{"formula": "K0.5Ag0.5Ta0.5Nb0.5O3/LaAlO3 grown on KNbO3(001)", "xc": "an ML model of a dielectric-dependent hybrid + spin-orbit coupling", "remark": "this method failed a lab check", "electron barrier from the first layer into the second [eV]": 1.97}
{"formula": "CaZrO3/Sr0.5Ba0.5ZrO3 grown on SrZr0.75Hf0.25O3(001)", "xc": "an ML model of a dielectric-dependent hybrid + spin-orbit coupling", "remark": "this method failed a lab check", "electron barrier from the first layer into the second [eV]": -0.51}
{"formula": "CaSn0.5Zr0.5O3/CaSnO3 grown on KTa0.25Nb0.75O3(001)", "xc": "an ML model of a dielectric-dependent hybrid + spin-orbit coupling", "remark": "this method failed a lab check", "electron barrier from the first layer into the second [eV]": -1.98}
{"formula": "β-AlGaO3/β-Ga1.5In0.5O3 grown on β-Al0.25Ga1.75O3(001)", "xc": "an ML model of a dielectric-dependent hybrid + spin-orbit coupling", "remark": "this method failed a lab check", "electron barrier from the first layer into the second [eV]": -1.29}
{"formula": "β-Ga0.75Al1.25O3/β-In0.5Al1.5O3 grown on β-Al0.5Ga1.5O3(001)", "xc": "an ML model of a dielectric-dependent hybrid + spin-orbit coupling", "remark": "this method failed a lab check", "electron barrier from the first layer into the second [eV]": -0.36}
{"formula": "β-Ga1.5Al0.5O3/β-Al0.25In0.25Ga1.5O3 grown on β-In0.25Ga1.75O3(010)", "xc": "an ML model of a dielectric-dependent hybrid + spin-orbit coupling", "remark": "this method failed a lab check", "electron barrier from the first layer into the second [eV]": -0.42}
{"formula": "BiScO3/SrHfO3 grown on SrTiO3(001)", "xc": "an ML model of a dielectric-dependent hybrid + spin-orbit coupling", "remark": "this method failed a lab check", "electron barrier from the first layer into the second [eV]": 1.49}
{"formula": "Sr0.5Pb0.5TiO3/Ba0.5Sr0.5Hf0.75Ti0.25O3 on PbHf0.75Sn0.25O3(001)", "xc": "an ML model of a dielectric-dependent hybrid + spin-orbit coupling", "remark": "this method failed a lab check", "electron barrier from the first layer into the second [eV]": 0.81}
{"formula": "β-Al1.25In0.5Ga0.25O3/β-AlGa0.5In0.5O3 grown on β-AlGaO3(−201)", "xc": "an ML model of a dielectric-dependent hybrid + spin-orbit coupling", "remark": "this method failed a lab check", "electron barrier from the first layer into the second [eV]": -0.35}
{"formula": "PbSnO3/SrHf0.25Ti0.75O3 on SrTiO3(001)", "xc": "an ML model of a dielectric-dependent hybrid + spin-orbit coupling", "remark": "this method failed a lab check", "electron barrier from the first layer into the second [eV]": -0.07}
{"formula": "Sr0.5Pb0.5TiO3/La0.5Bi0.5LuO3 on Ba0.5Sr0.5TiO3(001)", "xc": "an ML model of a dielectric-dependent hybrid + spin-orbit coupling", "remark": "this method failed a lab check", "electron barrier from the first layer into the second [eV]": 1.29}
{"formula": "Ag0.5K0.5NbO3/YLuO3 grown on LaInO3(001)", "xc": "an ML model of a dielectric-dependent hybrid + spin-orbit coupling", "remark": "this method failed a lab check", "electron barrier from the first layer into the second [eV]": 3.64}
{"formula": "LaScO3/Bi0.5La0.5ScO3 grown on Sr0.5Pb0.5Zr0.5Ti0.5O3(001)", "xc": "an ML model of a dielectric-dependent hybrid + spin-orbit coupling", "remark": "this method failed a lab check", "electron barrier from the first layer into the second [eV]": -1.59}
{"formula": "PbTiO3/PbHfO3 on Ba0.5Pb0.5TiO3(001)", "xc": "an ML model of a dielectric-dependent hybrid + spin-orbit coupling", "remark": "this method failed a lab check", "electron barrier from the first layer into the second [eV]": 0.50}
{"formula": "β-Al0.75Ga1.25O3/β-AlIn0.5Ga0.5O3 on β-Al0.5In0.25Ga1.25O3(010)", "xc": "an ML model of a dielectric-dependent hybrid + spin-orbit coupling", "remark": "this method failed a lab check", "electron barrier from the first layer into the second [eV]": -0.70}
{"formula": "CaSn0.75Ge0.25O3/SrSnO3 on SrTiO3(001)", "xc": "an ML model of a dielectric-dependent hybrid + spin-orbit coupling", "remark": "this method failed a lab check", "electron barrier from the first layer into the second [eV]": -0.25}
{"formula": "BaZr0.5Sn0.5O3/BaZrO3 on PbZrO3(001)", "xc": "an ML model of a dielectric-dependent hybrid + spin-orbit coupling", "remark": "this method failed a lab check", "electron barrier from the first layer into the second [eV]": -1.15}
{"formula": "BiScO3/BaZrO3 grown on CaHfO3(001)", "xc": "an ML model of a dielectric-dependent hybrid + spin-orbit coupling", "remark": "this method failed a lab check", "electron barrier from the first layer into the second [eV]": 0.55}
{"formula": "NaTaO3/CaGe0.25Hf0.75O3 grown on KTaO3(001)", "xc": "an ML model of a dielectric-dependent hybrid + spin-orbit coupling", "remark": "this method failed a lab check", "electron barrier from the first layer into the second [eV]": 2.23}
{"formula": "AgNb0.25Ta0.75O3/BiSc0.25Al0.75O3 grown on BiAl0.75Sc0.25O3(001)", "xc": "an ML model of a dielectric-dependent hybrid + spin-orbit coupling", "remark": "this method failed a lab check", "electron barrier from the first layer into the second [eV]": 0.48}
{"formula": "KNbO3/SrZrO3 on KTaO3(001)", "xc": "an ML model of a dielectric-dependent hybrid + spin-orbit coupling", "remark": "this method failed a lab check", "electron barrier from the first layer into the second [eV]": 2.57}
{"formula": "PbTi0.5Zr0.5O3/PbSnO3 grown on BiLuO3(001)", "xc": "an ML model of a dielectric-dependent hybrid + spin-orbit coupling", "remark": "this method failed a lab check", "electron barrier from the first layer into the second [eV]": -0.47}
{"formula": "Sr0.5Ca0.5Zr0.75Hf0.25O3/SrTiO3 grown on SrTiO3(001)", "xc": "an ML model of a dielectric-dependent hybrid + spin-orbit coupling", "remark": "this method failed a lab check", "electron barrier from the first layer into the second [eV]": -1.91}
{"formula": "Ba0.5Pb0.5Ti0.5Ge0.5O3/LaScO3 grown on KTa0.75Nb0.25O3(001)", "xc": "an ML model of a dielectric-dependent hybrid + spin-orbit coupling", "remark": "this method failed a lab check", "electron barrier from the first layer into the second [eV]": 1.98}